Estimated by a model fitted to DFT

Calculations on Pd diffusing interstitially in zinc blende boron monoarsenide (q=0) with surrogate HSE06 yield a migration barrier of 1.12 eV.
Calculations on a missing C atom next to a K-for-C substitution in 3C-carborundum with ML-HSE06 yield a pairing energy ((K_C–v_C)^{2+} from K_C^{0} + v_C^{2+}, energy cost of separating the pair) of 2.81 eV.
With ML-estimated HSE06, we obtain for Ba on In's site next to interstitial Cl in zinc-blende InP (space group F-43m) (remark: shallow levels aren't counted) a trap level Et − Ev (0/2−) of 1.16 eV.
Calculations on Mg on Ga's site next to interstitial F in β-Ga2O3 (space group C2/m) with ML-HSE06 yield a pairing energy ((Mg_Ga–F_i)^{2-} from Mg_Ga^{1-} + F_i^{1-}, energy cost of separating the pair) of -0.02 eV.